formula; space group; method; bulk modulus [GPa]
orthorhombic Zr7Al13Ge2Rh3; Cmcm; ML-DFT (r2SCAN); 131
tetragonal Sn2Au2Si3P6; I-42m; ML-DFT (r2SCAN); 85
monoclinic Ge4H6Mn2O6; P21/c; ML-r2SCAN+U+rVV10; 20
monoclinic Rh9Ga12MgGdLa; C2; ML-DFT (r2SCAN); 132
hexagonal lanthanum rhodium gallium germanide La3RhGa3Ge2; P-62m; ML-DFT (r2SCAN); 75
Ti5NbGa4; P4/mmm; ML-DFT (r2SCAN); 129
Co3RhAl2; P4/mmm; ML-DFT (r2SCAN); 187
trigonal Hg2Co2MgAs2P; P3m1; ML-DFT (r2SCAN); 69
tetragonal Sm2Sc5Si7AgGe2; P4mm; ML-DFT (r2SCAN); 94
Ca5Tb2Ga4Co7Ge2; Cmcm; ML-DFT (r2SCAN); 63
Zn7(HAsO4)4(AsO4)2; P-1; ML-DFT (r2SCAN); 75
trigonal Al2AsTi4; P-3m1; ML-r2SCAN+rVV10; 118
trigonal Rh6Cu7CrTi6Ba3; P3m1; ML-DFT (r2SCAN); 77
GdPd; Immm; ML-DFT (r2SCAN); 84
cubic calcium rhodium hydride Ca2RhH6; Fm-3m; ML-DFT (r2SCAN); 61
cubic Bi-Ti-In compound Bi2TiIn; Fm-3m; ML-DFT (r2SCAN); 61
Bi2Cu2O; R-3m; ML-DFT (r2SCAN); 60
Ba2CuUO6; I4/mmm; ML-DFT (r2SCAN); 101
rhombohedral Tb-Ir-Zr compound Tb2Ir3Zr; R-3m; ML-DFT (r2SCAN); 167
La4Fe2Mn; I-42d; ML-DFT (r2SCAN); 34
monoclinic PtCe6Se3O2; C2/m; ML-r2SCAN+rVV10; 72
rhombohedral scandium ytterbium oxide ScYbO3; R-3c; ML-DFT (r2SCAN); 171
MoIrS; Cmcm; ML-r2SCAN+rVV10; 131
orthorhombic lead cadmium sulfide PbCd2S3; Pmn21; ML-r2SCAN+rVV10; 43
hexagonal platinum boride Pt7B3; P63mc; ML-DFT (r2SCAN); 236
hexagonal iridium niobium sulfide IrNb4S8; P63/mmc; ML-DFT (r2SCAN); 97
tetragonal Ir4HfY3Ba8O19; I-4m2; ML-DFT (r2SCAN); 123
hexagonal magnesium iron calcium arsenide Mg2FeCaAs2; P-6m2; ML-DFT (r2SCAN); 61
tetragonal Ca-Ag-Au-Ga compound Ca2AgAu3Ga4; P-4m2; ML-DFT (r2SCAN); 81
orthorhombic LaAcH4I2; Cccm; ML-r2SCAN+rVV10; 30
cubic Li-Fe compound LiFe; Pm-3m; ML-DFT (r2SCAN); 54
tetragonal Dy-Ag-In compound Dy2Ag2In; P4/mbm; ML-DFT (r2SCAN); 74